Machine-learning estimates, not calculations

V (110) deposited on AgScO$_2$ (0001) by surrogate r²SCAN+rVV10 (remark: this method failed a lab check: work of separation) → work of separation 2.2 J/m²
Nb$_6$C$_5$ (110) deposited on TiSe (10$\bar{1}$0) by surrogate r²SCAN+rVV10 → work of separation 2.2 J/m²
Pnma GeSe(001) on I41/a CaMoO4(001) by surrogate r²SCAN+rVV10 → work of separation 0.3 J/m²
Bi (01$\bar{1}$2) deposited on Te$_2$SO$_7$ (110) by surrogate r²SCAN+rVV10 (remark: this method failed a lab check: work of separation) → work of separation 0.3 J/m²
K$_3$AuO (110) deposited on Ca$_2$AsI (10$\bar{1}$4) by surrogate r²SCAN+rVV10 → work of separation 0.5 J/m²
PtTe (0001) deposited on LaNbO$_4$ (110) by surrogate r²SCAN+rVV10 (remark: this method failed a lab check: work of separation) → work of separation 0.5 J/m²
P6/mmm SrPd5(0001) on Pnma Fe3C(010) by surrogate r²SCAN+rVV10 → work of separation 4.4 J/m²
Cu$_2$GeS$_3$ (010) deposited on BaMgF$_4$ (010) by surrogate r²SCAN+rVV10 → work of separation 0.3 J/m²